Task: estimate the ML-r2SCAN+rVV10 with HSE06 band edges result for single-layer PdSe2 on a VTe2 electrode (remark: this method failed a lab check).
Answer: electron barrier 1.18 eV

Q: What does ML-r2SCAN+rVV10 with HSE06 band edges give for single-layer α-In2Se3 (tetrahedral In down) on a NiSi2(111) electrode (remark: this method failed a lab check)?
A: The electron barrier is 0.51 eV.

Q: What does ML-r2SCAN+rVV10 with HSE06 band edges give for single-layer PdS2 on a Re(0001) electrode (remark: this method failed a lab check)?
A: The electron barrier is 0.92 eV.

Task: estimate the ML-r2SCAN+rVV10 with HSE06 band edges result for monolayer MoSi2N4 on TiN(100) (remark: this method failed a lab check).
Answer: electron barrier -0.09 eV

Task: estimate the ML-r2SCAN+rVV10 with HSE06 band edges result for single-layer PdSe2 on a Pd(100) electrode (remark: this method failed a lab check).
Answer: electron barrier 0.98 eV

Task: estimate the ML-r2SCAN+rVV10 with HSE06 band edges result for single-layer GeS on an AuIn2(111) electrode (remark: this method failed a lab check).
Answer: electron barrier 0.87 eV

Task: estimate the ML-r2SCAN+rVV10 with HSE06 band edges result for monolayer PtS2 on Co(0001) (remark: this method failed a lab check).
Answer: electron barrier 1.18 eV

Task: estimate the ML-r2SCAN+rVV10 with HSE06 band edges result for single-layer SnSe on a RuO2(110) electrode (remark: this method failed a lab check).
Answer: electron barrier 0.99 eV

Task: estimate the ML-r2SCAN+rVV10 with HSE06 band edges result for single-layer WSe2 on a Re(0001) electrode (remark: this method failed a lab check).
Answer: electron barrier 0.68 eV

Q: What does ML-r2SCAN+rVV10 with HSE06 band edges give for single-layer WSi2N4 on a Nb(110) electrode (remark: this method failed a lab check)?
A: The electron barrier is 0.53 eV.

Q: What does ML-r2SCAN+rVV10 with HSE06 band edges give for single-layer Sb2Te3 on an As(0001) electrode (remark: this method failed a lab check)?
A: The electron barrier is -0.11 eV.

Task: estimate the ML-r2SCAN+rVV10 with HSE06 band edges result for single-layer MoSSe (S side down) on a TaN(100) electrode (remark: this method failed a lab check).
Answer: electron barrier 0.42 eV

Q: What does ML-r2SCAN+rVV10 with HSE06 band edges give for single-layer MoSSe (S side down) on a HfTe2 electrode (remark: this method failed a lab check)?
A: The electron barrier is 0.50 eV.

Q: What does ML-r2SCAN+rVV10 with HSE06 band edges give for single-layer WSi2N4 on a ZrC(100) electrode (remark: this method failed a lab check)?
A: The electron barrier is 0.73 eV.

Q: What does ML-r2SCAN+rVV10 with HSE06 band edges give for single-layer SnO on a graphite electrode (remark: this method failed a lab check)?
A: The electron barrier is 2.38 eV.

Q: What does ML-r2SCAN+rVV10 with HSE06 band edges give for single-layer MoS2 on a PdTe2 electrode (remark: this method failed a lab check)?
A: The electron barrier is 0.65 eV.